Machine-learning estimates, not calculations

ML-predicted HSE06 predicts that a complex of iron replacing boron and a vanadium interstitial in zinc-blende boron arsenide (remark: shallow levels aren't counted) has a (0/1-) thermodynamic transition level above the valence band edge of 1.82 eV.

surrogate HSE06 gives a tungsten–nickel defect pair (W_{Al}–Ni_{i}) in alpha-aluminium oxide (remark: shallow levels aren't counted) a (3+/2+) thermodynamic transition level above the valence band edge of 2.77 eV.

ML-estimated HSE06 predicts that P on Hf's site next to interstitial Cu in monoclinic HfO2 [P21/c] (remark: shallow levels aren't counted) has a (0/2-) thermodynamic transition level above the valence band edge of 4.61 eV.

surrogate HSE06 gives a chlorine–tin defect pair (ClSi–SnSi) in silicon (remark: shallow levels aren't counted) a (1+/0) thermodynamic transition level above the valence band edge of 0.98 eV.

estimated HSE06 predicts that a copper–manganese defect pair (Cu_{i}–Mn_{i}) in α-calcium fluoride (remark: shallow levels aren't counted) has a (5+/4+) thermodynamic transition level above the valence band edge of 1.96 eV.

ML-estimated HSE06 gives a hafnium–strontium defect pair (HfSi–SrSi) in alpha-quartz silicon dioxide [P3_221] (remark: shallow levels aren't counted) a (1+/0) thermodynamic transition level above the valence band edge of 0.97 eV.

ML-estimated HSE06 gives a barium–fluorine defect pair (Ba_{Zr}–F_{i}) in m-zirconium oxide (remark: shallow levels aren't counted) a (1-/3-) thermodynamic transition level above the valence band edge of 2.28 eV.

ML-estimated HSE06 predicts that a carbon–tellurium defect pair (CO–TeO) in tetragonal rutile stannic oxide (remark: shallow levels aren't counted) has a (6+/4+) thermodynamic transition level above the valence band edge of 0.98 eV.

surrogate HSE06 predicts that a carbon–lithium defect pair (C_{B}–Li_{i}) in boron nitride [F-43m] (remark: shallow levels aren't counted) has a (2+/0) thermodynamic transition level above the valence band edge of 3.55 eV.

ML-predicted HSE06 predicts that a manganese–nitrogen defect pair (MnTi–NO) in rutile titania [P4_2/mnm] (remark: shallow levels aren't counted) has a (6+/5+) thermodynamic transition level above the valence band edge of 0.72 eV.

ML-predicted HSE06 gives a molybdenum–titanium defect pair (MoHf–TiSi) in hafnium orthosilicate [I4_1/amd] (remark: shallow levels aren't counted) a (2+/1+) thermodynamic transition level above the valence band edge of 2.53 eV.

estimated HSE06 gives a complex of manganese replacing silicon and a vanadium interstitial in beta-silicon nitride (remark: shallow levels aren't counted) a (2+/1+) thermodynamic transition level above the valence band edge of 0.56 eV.